Compound; Space group; Case; Theory; E_surf [J m-2]
Ga23Ge2As11P12; P3m1; (11-22) surface; ML-r2SCAN; 0.92
Mg3Al2Ge3As8; I-43m, cubic; (110) slab; ML-r2SCAN; 0.72
ScMnRhPt; F-43m, cubic; (110) slab; ML-r2SCAN; 1.59
Ag8SiS6; Pmn21, orthorhombic; (010) slab; ML-r²SCAN+rVV10; 0.47
TlY3Te5; C2/m; (40-3) surface; ML-r2SCAN; 0.34
Zr4ZnGa; I422; (312) surface; ML-r2SCAN; 1.83
Nd8CoGa3; P63mc, hexagonal; (10-10) slab; ML-r2SCAN; 0.99
V2MnGe; P42/mmc, tetragonal; (001) slab; ML-r2SCAN; 2.10
Rb10NbPS8Cl4; Imm2, orthorhombic; (110) slab; ML-r2SCAN; 0.20
Ca2YAg5O6; P1, triclinic; (001) slab; ML-r²SCAN+rVV10; 1.06
Y15Sb3Te10Cl2; P21/c, monoclinic; (120) slab; ML-r²SCAN+rVV10; 0.68
Ti2MnAl3; R-3m, rhombohedral; (10-11) slab; ML-r2SCAN; 1.78